Estimates from a network trained on simulations for possibly hypothetical materials (not calculations)

According to ML-r2SCAN, ordered CsRbNa$_{0.75}$Li$_{0.25}$Sb (P$\bar{3}$m1, No. 164) (at 300 K) has a κ$_{ph}$ of 0.49 W m-1 K-1.
At the ML-r2SCAN level, TaZnCN (P3m1) (at 300 K) shows a κ$_{ph}$ of 15.6 W m-1 K-1.
At the ML-r2SCAN level, Li2Ba2B10O17(OH)2 (C2) (at 300 K) shows a κ$_{ph}$ of 2.85 W m-1 K-1.
At the ML-r2SCAN+rVV10 level, Ba2OS (R-3m) (at 300 K) shows a κ$_{ph}$ of 2.45 W m-1 K-1.